# A fitted model's guesses for known or invented materials

Calculations on amorphous As20Se69Te11 with ML-r²SCAN+D3 (remark: a learned potential made the glass) yield a ΔE_f of 0.05 eV per atom.

With ML-r²SCAN+D3, we obtain for amorphous Ga16Ge15Sb8Se61 (remark: a learned potential made the glass) a ΔE_f of -0.35 eV per atom.

Calculations on amorphous S65Te35 with ML-r²SCAN+D3 (remark: a learned potential made the glass) yield a ΔE_f of 0.07 eV per atom.

Calculations on amorphous Ga25Si7Sb17Te51 with ML-r²SCAN+D3 (remark: a learned potential made the glass) yield a ΔE_f of -0.15 eV per atom.

With ML-DFT-r2SCAN, we obtain for amorphous Ti0.51Si0.49OxNy (N/(N+O) = 0.4) (remark: a learned potential made the glass) a ΔE_f of -2.14 eV per atom.

With ML-DFT-r2SCAN, we obtain for amorphous Si0.4Al0.41La0.19O1.7 (remark: a learned potential made the glass) a ΔE_f of -3.17 eV per atom.

Calculations on amorphous As17Se43Si8Te32 with ML-r²SCAN+D3 (remark: a learned potential made the glass) yield a ΔE_f of -0.04 eV per atom.

Calculations on amorphous Si49Sr31La20 oxynitride with 21% N with ML-DFT-r2SCAN (remark: a learned potential made the glass) yield a ΔE_f of -2.83 eV per atom.

With ML-DFT-r2SCAN, we obtain for amorphous Al0.41Ge0.31Y0.28OxNy (N/(N+O) = 0.2) (remark: a learned potential made the glass) a ΔE_f of -2.61 eV per atom.

With ML-r²SCAN+D3, we obtain for amorphous Sb16Se84 (remark: a learned potential made the glass) a ΔE_f of 0.02 eV per atom.

With ML-DFT-r2SCAN, we obtain for amorphous Al0.58Si0.24Y0.18O1.62 (remark: a learned potential made the glass) a ΔE_f of -3.20 eV per atom.

Calculations on amorphous Te0.53Al0.31Mg0.16OxNy (N/(N+O) = 0.33) with ML-DFT-r2SCAN (remark: a learned potential made the glass) yield a ΔE_f of -1.61 eV per atom.

Calculations on amorphous Si0.86Sc0.09Y0.05OxNy (N/(N+O) = 0.2) with ML-DFT-r2SCAN (remark: a learned potential made the glass) yield a ΔE_f of -2.57 eV per atom.

Calculations on amorphous Si61Al34La5 oxynitride with 36% N with ML-DFT-r2SCAN (remark: a learned potential made the glass) yield a ΔE_f of -2.29 eV per atom.

Calculations on amorphous As42Ga15Se43 with ML-r²SCAN+D3 (remark: a learned potential made the glass) yield a ΔE_f of -0.17 eV per atom.

Calculations on amorphous Si0.78Sr0.22O1.78 with ML-DFT-r2SCAN (remark: a learned potential made the glass) yield a ΔE_f of -3.01 eV per atom.

With ML-r²SCAN+D3, we obtain for amorphous As48Te52 (remark: a learned potential made the glass) a ΔE_f of 0.12 eV per atom.

With ML-DFT-r2SCAN, we obtain for amorphous Ge0.43Al0.38Sr0.19O1.62 (remark: a learned potential made the glass) a ΔE_f of -2.71 eV per atom.

Calculations on amorphous Si0.6Al0.35Ti0.05OxNy (N/(N+O) = 0.3) with ML-DFT-r2SCAN (remark: a learned potential made the glass) yield a ΔE_f of -2.35 eV per atom.

Calculations on amorphous Si66Sr24Sc10 oxide with ML-DFT-r2SCAN (remark: a learned potential made the glass) yield a ΔE_f of -3.11 eV per atom.

With ML-DFT-r2SCAN, we obtain for amorphous Si0.8Sr0.13Ti0.07OxNy (N/(N+O) = 0.11) (remark: a learned potential made the glass) a ΔE_f of -2.75 eV per atom.

With ML-DFT-r2SCAN, we obtain for amorphous Ga0.61La0.39OxNy (N/(N+O) = 0.36) (remark: a learned potential made the glass) a ΔE_f of -2.10 eV per atom.

With ML-DFT-r2SCAN, we obtain for amorphous Si0.52Mg0.28Sr0.2O1.52 (remark: a learned potential made the glass) a ΔE_f of -3.03 eV per atom.

Calculations on amorphous Si0.85Y0.15OxNy (N/(N+O) = 0.09) with ML-DFT-r2SCAN (remark: a learned potential made the glass) yield a ΔE_f of -2.83 eV per atom.